Estimates from a network trained on simulations for possibly hypothetical materials (not calculations):

ML-DFT-HSE06 gives a F$_{\mathrm{O}}$ center in AlTaO$_{4}$ (C2/m) (remark: further charges may be stable) a transition level above valence band (+1/0) of 4.79 eV. ML-r2SCAN+rVV10 gives a two-layer AgBiP$_{2}$Se$_{6}$ slab (remark: this method failed a lab check) a work of separation of 0.262 J/m². ML-DFT-HSE06 predicts that B$_{2}$TeO$_{6}$ (P4$_{2}$/mnm) has an electronic permittivity of 3.41. ML-DFT-r2SCAN predicts that Ni$_{2}$Zn$_{3}$Si (Fd$\bar{3}$m) has a resistivity at 300 K of 14.4 μΩ cm. ML-r2SCAN+rVV10 gives Ti$_{3}$Mn$_{3}$P$_{2}$S (P$\bar{6}$) a formation energy of -1.03 eV/atom. ML-r2SCAN+rVV10 with HSE06 band edges gives baddeleyite-structured ZrO$_{2}$ ($\bar{1}$11) with a Pt$_{3}$Sn (111) overlayer an electron barrier of 2.02 eV. ML-DFT-HSE06 gives Cs vacancy in Cs2CaO2 (Pbcn) (remark: further charges may be stable) a transition level above valence band (0/-1) of 0.59 eV. an ML model of a dielectric-dependent hybrid + spin-orbit coupling predicts that the junction between β-AlGaO$_{3}$ and β-Al$_{0.5}$In$_{0.25}$Ga$_{1.25}$O$_{3}$ on a (010) β-Al$_{0.25}$In$_{0.25}$Ga$_{1.5}$O$_{3}$ substrate (remark: this method failed a lab check) has an electron barrier from the first layer into the second of -0.81 eV. ML-r2SCAN with HSE06 band edges predicts that an Al$_{\mathrm{i}}$ center in ZnAl$_{2}$S$_{4}$ (I$\bar{4}$) (remark: further charges may be stable) has a transition level above valence band (0/-1) of 3.75 eV. ML-r2SCAN+rVV10 with HSE06 band edges gives P63/mcm Y5Ge3(10-10) on P2/c MgWO4(010) (remark: this method failed a lab check) an electron barrier of 0.39 eV. ML-r2SCAN+rVV10 predicts that Ba2ThAgHS5 (C2/m) has a mean lattice thermal conductivity with one isotope of each element at 300 K by the Boltzmann equation in r2SCAN of 0.96 W/(m K). ML-DFT-r2SCAN predicts that the (311) surface of Hg27Se26Cl (F-43m) has a surface energy of 0.25 J/m2. ML-r2SCAN+rVV10 gives Y$_{2}$Ti$_{2}$O$_{7}$ (100) (Fd$\bar{3}$m) on Bi$_{12}$GeO$_{20}$ (100) (I23) (remark: this method failed a lab check) a work of separation of 1.31 J/m². ML-DFT-HSE06 predicts that Gd$_{3}$Th$_{2}$O$_{9}$ (Cm) has an estimated band gap of 4.71 eV. ML-DFT-HSE06 gives a (10$\bar{1}$1)-oriented surface of ZnGa$_{2}$HfS$_{6}$ (P$\bar{3}$1m) (from the bulk band edges) an ionization potential of 6.72 eV. ML-DFT-r2SCAN predicts that Pt2MnY3 (Fmmm) has a plasma frequency of 2.73 eV. ML-r2SCAN+U and HSE06 gives triple perovskite Sr$_{3}$NiTa$_{2}$O$_{9}$ an electronic permittivity of 4.12. ML-DFT-r2SCAN gives the TiGe$_{2}$/BP (110) interface an interface energy of 1.49 J/m². ML-DFT-r2SCAN gives the Cr$_{3}$Si/α-Ga$_{2}$O$_{3}$ (0001) interface an interface energy of 1.05 J/m². ML-r2SCAN+rVV10 predicts that the (10-1) surface of BeZn2GePN5 (P-1) has an ionization potential of 5.34 eV. ML-DFT-r2SCAN gives TlBiSi2O6 (Pmma) (remark: without LO-TO splitting) a highest zone-center phonon of 1117 cm-1. ML-DFT-PBEsol gives a (0 1 0)-oriented surface of PdCrTe$_{6}$ (P$\bar{1}$) a surface energy of 0.24 J/m2. ML-r2SCAN with HSE06 band edges predicts that a Si$_{\mathrm{Al}}$ center in chalcopyrite GaAlP$_{2}$ (remark: further charges may be stable) has a transition level above valence band (+1/0) of 2.23 eV. ML-DFT-r2SCAN predicts that Nd$_{3}$Ni$_{2}$Ga$_{7}$ (Cmmm) (remark: 4f levels left out) has an estimated band gap of 0.00 eV. ML-r2SCAN+rVV10 gives TaN (11$\bar{2}$0) (P$\bar{6}$m2) on AlGaN$_{2}$ (010) (Pmc2$_{1}$) [wurtzite (10-10)] (remark: this method failed a lab check) a work of separation of 2.92 J/m². ML-DFT-HSE06 gives a (0 0 1)-oriented surface of BaMgP$_{2}$O$_{7}$ (P$\bar{1}$) (from the bulk band edges) an ionization potential of 7.75 eV. ML-DFT-r2SCAN predicts that a (1 0 0)-oriented surface of Ag$_{2}$GeSeO$_{2}$ (Cmc2$_{1}$) (from the bulk band edges) has an ionization potential of 5.61 eV. ML-DFT-r2SCAN predicts that Ni$_{3}$Sn$_{6}$P$_{2}$ (I4mm) has a bulk modulus of 84 GPa. ML-DFT-r2SCAN predicts that crystalline Ru$_{3}$Al on top of a-HfSiO$_{4}$ (remark: a learned potential made the glass) has a unrelaxed work of separation of 1.14 J/m². ML-r2SCAN with HSE06's shift predicts that melt-quenched amorphous SiKGeNaO$_{x}$ (Si:K:Ge:Na = 76:12:7:5) (remark: a learned potential made the glass; this method failed a lab check) has an estimated Tauc gap of 6.09 eV. ML-r2SCAN, quasi-harmonic to first order predicts that Hf$_{6}$Ni$_{2}$Pt$_{3}$W (C2/m) has a mean linear thermal expansion at 300 K by r2SCAN of 8.2 10⁻⁶/K. ML-DFT-r2SCAN predicts that Hf$_{6}$Ti$_{3}$Sn$_{2}$HgW$_{15}$ (P6/mmm) has a formation energy of -0.08 eV/atom.